Machine-learning estimates, not calculations

With ML-HSE06, we obtain for the W_Hf-Na_i pair in monoclinic HfO2 [P21/c] (remark: shallow levels aren't counted) a transition level above valence band (+2/+1) of 3.27 eV.